Surrogate-model predictions

crystal & method & remark & result \\
\hline
MgPd (100)/A15 W (100) junction & ML-estimated r²SCAN+rVV10 & - & ideal work of separation (W_sep) 4.29 J/m2 \\
CdP₂ (100)/trigonal Pr₂O₃ (011̄1) junction & ML-estimated r²SCAN+rVV10 & - & ideal work of separation (W_sep) 0.75 J/m2 \\
Ti₅Si₃ (0001)/VTc (111) junction & ML-estimated r²SCAN+rVV10 & - & ideal work of separation (W_sep) 5.6 J/m2 \\
Ta₅B₆ (010)/TaC (100) junction & ML-estimated r²SCAN+rVV10 & - & ideal work of separation (W_sep) 5.02 J/m2 \\
LaCd (110)/Pd₃Te₂ (010) junction & ML-estimated r²SCAN+rVV10 & - & ideal work of separation (W_sep) 2.4 J/m2 \\
Ta₂C (011̄1)/Gd₂O₃ (110) junction & ML-estimated r²SCAN+rVV10 & this method failed a lab check: work of separation & ideal work of separation (W_sep) 2.42 J/m2 \\
P6/mmm TaB2(10-12) on Fd-3m Ge(100) & ML-estimated r²SCAN+rVV10 & this method failed a lab check: work of separation & ideal work of separation (W_sep) 2.65 J/m2 \\
Ca₂Sn (100)/MgSiN₂ (100) junction & ML-estimated r²SCAN+rVV10 & - & ideal work of separation (W_sep) 1.46 J/m2 \\
CoF₂ (101)/SnO₂ (100) junction & ML-estimated r²SCAN+rVV10 & - & ideal work of separation (W_sep) 1.56 J/m2 \\
Co₂Si (100)/KCl (100) junction & ML-estimated r²SCAN+rVV10 & this method failed a lab check: work of separation & ideal work of separation (W_sep) 0.67 J/m2 \\
V-ended V₃Si (001) (A15 type)/La (001) interface & ML-estimated r²SCAN+rVV10 & this method has passed no lab check, and failed one on pairs that react & separation work 2.72 J/m2 \\
ZrRu (111)/Li₃N (101̄0) junction & ML-estimated r²SCAN+rVV10 & this method failed a lab check: work of separation & ideal work of separation (W_sep) 2.31 J/m2 \\
BeTe (100)/SiO₂ (001) (I4̄2d) junction & ML-estimated r²SCAN+rVV10 & - & ideal work of separation (W_sep) 1.82 J/m2 \\
AuSn (0001)/YTaO₄ (010) junction & ML-estimated r²SCAN+rVV10 & this method failed a lab check: work of separation & ideal work of separation (W_sep) 0.4 J/m2 \\
Pmc21 InGaN2(010) [wurtzite (10-10)] on Pna21 MgGeN2(010) & ML-estimated r²SCAN+rVV10 & - & ideal work of separation (W_sep) 1.7 J/m2 \\
I4/mmm OsAl2(001) on R-3m KPrS2(10-14) & ML-estimated r²SCAN+rVV10 & - & ideal work of separation (W_sep) 0.8 J/m2 \\